{"formula": "Hf4Mg3TiAg8", "sg": "#225", "xc": "ML-r²SCAN", "bulk modulus [GPa]": 108}
{"formula": "NbRuTe4 in bilayer form", "xc": "ML-r2SCAN+rVV10", "remark": "this method failed a lab check", "work of separation [J/m²]": 0.372}